Machine-learning estimates (not calculations)

We ran ML-r2SCAN with HSE06 band edges on interstitial Mg (Mg_i) in magnesium selenide (P63mc) (remark: further charges may be stable) and found that its (0/+) charge transition level above the VBM is 3.32 eV.

We ran ML-r2SCAN+rVV10 with HSE06 band edges on a missing In atom (VIn) in NaInTeSe (Cc) (remark: further charges may be stable) and found that its (0/+) charge transition level above the VBM is 0.78 eV.

When a missing O atom (VO) in Ba2HfO4 (I4/mmm) is calculated with ML-DD-RSH-CAM (remark: further charges may be stable), the (0/+) charge transition level above the VBM is 5.00 eV.

When a Pm-on-Ca substitution (PmCa) in CaYAsS (Cmmm) is calculated with ML-HSE06 (remark: further charges may be stable; 4f levels left out), the (0/+) charge transition level above the VBM is 0.87 eV.

We ran ML-DD-RSH-CAM on a W-on-Sb substitution (WSb) in strontium metaantimonate (P-31m) (remark: further charges may be stable) and found that its (0/+) charge transition level above the VBM is 4.78 eV.

When a Sn-on-In substitution (SnIn) in InCoO3 (P63/mmc) is calculated with ML-r2SCAN with HSE06 band edges (remark: further charges may be stable), the (0/+) charge transition level above the VBM is 2.68 eV.

We ran ML-HSE06 on C on O's site in GeO2 (P42/mnm) (remark: further charges may be stable) and found that its (0/+) charge transition level above the VBM is 1.69 eV.

When an Al-on-Mg antisite (AlMg) in La3MgAlS7 (P63) is calculated with ML-r2SCAN with HSE06 band edges (remark: further charges may be stable), the (0/+) charge transition level above the VBM is 2.84 eV.